# Properties predicted by machine learning for known or invented materials

When La3Zn2Pt3In (space group Amm2) is calculated with ML-r²SCAN, the real part of the dielectric constant at a wavelength of 633 nm is -2.8.

We ran ML-r²SCAN on SrSnTeO6 (space group P312) and found that its thin-film piezo coefficient e31f (max.) is 0.228 C m⁻².

We ran ML-r²SCAN+U shifted to the HSE06 gap on Ca2ScVO6 (space group P2_1/m) and found that its birefringence at 589 nm is 0.088.

We ran ML-HSE on FrBrF4 (space group Cmce) and found that its predicted direct band gap is 5.26 eV.

When SrPd2Al2 (space group P4/nmm) is calculated with ML-r²SCAN, the Debye temperature (ΘD) is 245 K.

We ran ML-r²SCAN+rVV10 on glassy SiC:H (28 at.% Si, 34 at.% C and 38 at.% H, 1.795 g/cm3) (remark: a learned potential made the glass; the potential biases the coordination) and found that its average coordination number is 4.0.

We ran ML-r²SCAN on CoPt6Al (space group Fm-3m) and found that its modulus of the electron spin polarization P(EF) is 1.0 %.

When YW3Rh4 (space group Pmm2) is calculated with ML-r²SCAN, the Fermi-level density of states is 0.681 per eV per atom.